Q: What does ML-RPBE give for the (100) surface of AgMg (Pnma)?
A: The surface formation energy is 0.75 J m-2.

Task: estimate the ML-r2SCAN meta-GGA result for the (0 0 1) face of Ni4Cu8Mg3Sr3 (Cm).
Answer: surface formation energy 0.75 J m-2

Q: What does ML-r2SCAN meta-GGA give for the (1 1 0) face of CoCrErSi2 (P4/nmm)?
A: The surface formation energy is 1.91 J m-2.

Q: What does ML-r2SCAN meta-GGA give for the (2 1 0) face of SnTi3Ho (P-3)?
A: The surface formation energy is 1.51 J m-2.

Q: What does ML-r2SCAN meta-GGA give for the (11-24) face of OsTiSi4 (P-6m2)?
A: The surface formation energy is 1.57 J m-2.

Task: estimate the ML-r2SCAN+rVV10 result for the (0 1 0) face of MgSrBaSbP (Cmc21).
Answer: surface formation energy 0.75 J m-2

Q: What does ML-r2SCAN+rVV10 give for the (100) surface of Si2H6O6P2Pu (P21/c)?
A: The surface formation energy is 0.21 J m-2.

Task: estimate the ML-r2SCAN meta-GGA result for the (001) surface of PtCuAuZn (Pmmm).
Answer: surface formation energy 1.53 J m-2

Q: What does ML-r2SCAN+rVV10 give for the (1 1 0) face of Ac3SiS2 (I4/mmm)?
A: The surface formation energy is 0.72 J m-2.

Q: What does ML-r2SCAN meta-GGA give for the (1 0 0) face of ordered Al0.5Ga0.5Sb (Pna21)?
A: The surface formation energy is 0.53 J m-2.

Task: estimate the ML-r2SCAN meta-GGA result for the (0 1 1) face of Ga6Mn2Ti3 (P212121).
Answer: surface formation energy 1.48 J m-2

Task: estimate the ML-r2SCAN meta-GGA result for the (1 1 0) face of Ir3Sc5 (P4/ncc).
Answer: surface formation energy 1.53 J m-2